Machine-learning estimates (not simulated directly)

Crystal & Symmetry & Functional & Highest plasma frequency [eV] \\
\hline
In$_{2}$BiTe & Cmcm & ML-r2SCAN+rVV10 & 4.86 \\
Ba2NiSn4 & I4/mmm & ML-r2SCAN meta-GGA & 3.81 \\
Ti3Cr2Mn7 & R-3m & ML-r2SCAN meta-GGA & 2.48 \\
YNi$_{4}$Ga$_{8}$ & I4/mmm & ML-r2SCAN meta-GGA & 4.69 \\
Sc5RuGa4 & P4/mmm & ML-r2SCAN meta-GGA & 3.63 \\
Al$_{5}$Au$_{4}$S & I4/mmm & ML-r2SCAN meta-GGA & 6.54 \\
Rh$_{6}$Mg$_{5}$Ga & Immm & ML-r2SCAN meta-GGA & 6.56 \\
HfNi$_{2}$Pt$_{5}$ & Fmmm & ML-r2SCAN meta-GGA & 4.05 \\
Sr$_{7}$Mn$_{5}$BeAl$_{7}$ & Cmmm & ML-r2SCAN meta-GGA & 2.43 \\
ZrPdAl & P6$_{3}$mc & ML-r2SCAN meta-GGA & 3.60 \\
Pt$_{5}$NiZn$_{4}$ & P4/mmm & ML-r2SCAN meta-GGA & 6.26 \\
Y$_{2}$PdPt & P2$_{1}$/m & ML-r2SCAN meta-GGA & 4.83 \\
La$_{2}$Bi$_{4}$SiSn$_{3}$ & P-4m2 & ML-r2SCAN meta-GGA & 4.96 \\
Mg$_{2}$ZnNi & P4/mmm & ML-r2SCAN meta-GGA & 6.92 \\
Ta$_{2}$SN & P6$_{3}$/mmc & ML-r2SCAN meta-GGA & 6.09 \\
MgIrB & P6$_{2}$22 & ML-r2SCAN meta-GGA & 2.35 \\